Predictions of a model fitted to DFT (not calculations)

We ran ML-DFT (r2SCAN) on AsBO3 in P6322 and found that its average lattice thermal conductivity κ_L at 300 K without isotope scattering (Boltzmann transport equation, r2SCAN) is 4 W/(m K).